| Crystal | Symmetry | Functional | Shear modulus [GPa] |
|---|---|---|---|
| Lu4AlFe4Bi7O24 | R3 | ML-r2SCAN+U | 48.4 |
| Ga4Al6Si10O35 | Fd-3m | ML-r2SCAN+rVV10 | 139 |
| gallium molybdenum oxide Ga6Mo2O15 | P-4 | ML-r2SCAN+rVV10 | 42.5 |
| MoCrNi2Ra4O12 | P1 | ML-r2SCAN+U | 46.5 |
| barium hafnium nitride Ba7HfN6 | Pbcn | ML-r2SCAN+rVV10 | 21.6 |
| C17H12BrClN2O | P-1 | ML-r2SCAN+rVV10 | 5.2 |
| Mg-Cu-Nb compound Mg2CuNb | P4/mmm | ML-r²SCAN | 42.0 |
| Ra4BaO5 | I4/m | ML-r2SCAN+rVV10 | 34.5 |
| Ba2Ga | R-3m | ML-r²SCAN | 6.7 |
| Ga5Cd5Ho5Se8S12 | I-4 | ML-r²SCAN | 25.1 |
| Dy3Sb2P4Ir6 | P-3m1 | ML-r²SCAN | 63 |
| erbium gold selenide Er2AuSe | Cmcm | ML-r²SCAN | 38.3 |
| yttrium nickel arsenide Y2NiAs | Amm2 | ML-r²SCAN | 53 |
| Ni-Ga-Ti compound NiGaTi | P4/nmm | ML-r2SCAN+rVV10 | 66 |
| Pb2SBr | R-3m | ML-r2SCAN+rVV10 | 13.0 |
| CoCuTeSe | P3m1 | ML-r²SCAN | 24.7 |
| zirconium aluminum silicide Zr4AlSi | I422 | ML-r²SCAN | 74 |
| zinc manganese telluride Zn4MnTe5 | P-1 | ML-r2SCAN+rVV10 | 20.2 |
| Ni4PbBa9Li2Si8O32 | P1 | ML-r²SCAN | 36.7 |
| nickel rhodium arsenide NiRhAs6 | Pmmn | ML-r²SCAN | 68 |
| barium lanthanum scandium oxide BaLaSc2O5 | Pmma | ML-r2SCAN+U | 68 |
| Mg-Pd-Ga compound Mg6PdGa2 | P-62m | ML-r²SCAN | 29.0 |
| strontium cobalt germanide SrCo2Ge2 | I4/mmm | ML-r²SCAN | 54 |
| MgV2O6 (magnesium metavanadate) | P-3 | ML-r²SCAN | 65 |
| cobalt chromium germanide Co2CrGe | Pbca | ML-r²SCAN | 92 |
| zirconium tantalum iron carbide Zr4Ta6Fe9C3 | P1 | ML-PBEsol | 101 |
| PdSn4CuIn3La2Ca2 | P4mm | ML-r2SCAN+rVV10 | 29.1 |
| lanthanum manganese sulfide La3MnS2 | Immm | ML-r2SCAN+rVV10 | 35.7 |
| NiCoY2B2N2 | P-4m2 | ML-r²SCAN | 118 |
| Yb-Ag-Sn compound YbAgSn | P-6m2 | ML-r²SCAN | 34.3 |
| Be8Cd8Si16As31P | P1 | ML-r²SCAN | 46.1 |
| Li2Ta5Ti8Be2N15 | R3m | ML-r²SCAN | 169 |